Machine-learning estimates, not calculations

ML-r2SCAN+rVV10 run on MoC(10-10)/Ag2SO4(011) junction (remark: this method failed a lab check: work of separation) finished: separation work = 1.4 J/m^2
ML-r2SCAN+rVV10 run on CdSnAs2(110)/cubic CdS(110) junction finished: separation work = 1.2 J/m^2
ML-r2SCAN+rVV10 run on R-3m PtCoO2(01-12) on P42/mnm CoF2(100) (remark: this method failed a lab check: work of separation) finished: separation work = 1 J/m^2
ML-r2SCAN+rVV10 run on LaZn(111)/Ti2AlC(0001) junction finished: separation work = 2.9 J/m^2
ML-r2SCAN+rVV10 run on Ti3Al(20-21)/Hf(0001) junction finished: separation work = 4.1 J/m^2
ML-r2SCAN+rVV10 run on CuInSe2(110)/KPrS2(10-14) junction finished: separation work = 0.5 J/m^2
ML-r2SCAN+rVV10 run on R-3m NaInSe2(01-12) on R-3m KErS2(10-11) finished: separation work = 0.6 J/m^2
ML-r2SCAN+rVV10 run on Y2C(0001)/PdCoO2(01-12) junction finished: separation work = 4 J/m^2
ML-r2SCAN+rVV10 run on Ge(100)/SrZn2P2(10-11) junction finished: separation work = 0.9 J/m^2
ML-r2SCAN+rVV10 run on SrSn(001)/BaCu2S2(100) junction (remark: this method failed a lab check: work of separation) finished: separation work = 1.5 J/m^2
ML-r2SCAN+rVV10 run on KAgO(101)/Ag2BaS2(0001) junction finished: separation work = 0.7 J/m^2
ML-r2SCAN+rVV10 run on ScPt(110)/1T'-MoTe2(001) junction finished: separation work = 1.3 J/m^2
ML-r2SCAN+rVV10 run on Cmcm ScGe2(001) on P-3m1 CaZn2P2(10-11) (remark: this method failed a lab check: work of separation) finished: separation work = 1.3 J/m^2
ML-r2SCAN+rVV10 run on V3Sb(110)/Ni2Si(100) junction finished: separation work = 5.1 J/m^2
ML-r2SCAN+rVV10 run on ZrC(100)/Y2BiO2(101) junction finished: separation work = 1.2 J/m^2
ML-r2SCAN+rVV10 run on Cu(110)/TiS2(0001) junction (remark: this method failed a lab check: work of separation) finished: separation work = 1.6 J/m^2
ML-r2SCAN+rVV10 run on Tm(0001)/GaF3(0001) junction (remark: this method failed a lab check: work of separation) finished: separation work = 3.7 J/m^2
ML-r2SCAN+rVV10 run on WB(001)/Mo5Ge3(100) junction finished: separation work = 2.7 J/m^2
ML-r2SCAN+rVV10 run on Mg2Si(111)/GaSb(111)B junction finished: separation work = 1.2 J/m^2
ML-r2SCAN+rVV10 run on CuAu3(111)/Pd2Si(11-21) junction finished: separation work = 2.5 J/m^2
ML-r2SCAN+rVV10 run on RuAl(110)/NdOBr(001) junction (remark: this method failed a lab check: work of separation) finished: separation work = 0.4 J/m^2
ML-r2SCAN+rVV10 run on ScGe2(021)/ZrC(100) junction finished: separation work = 2.1 J/m^2
ML-r2SCAN+rVV10 run on PtCoO2(0001)/SrTiO3(100) junction (remark: this method failed a lab check: work of separation) finished: separation work = 3 J/m^2
ML-r2SCAN+rVV10 run on Im-3m Ta(100) on Cmcm TaB(010) finished: separation work = 7.1 J/m^2